{"formula": "Ni in Ta at 800 K", "xc": "ML-r2SCAN", "free energy of solute segregation to grain boundaries [eV]": -1.30}
{"formula": "Sr impurity in Mo at T = 400 K", "xc": "ML-r2SCAN", "free energy of solute segregation to grain boundaries [eV]": -2.23}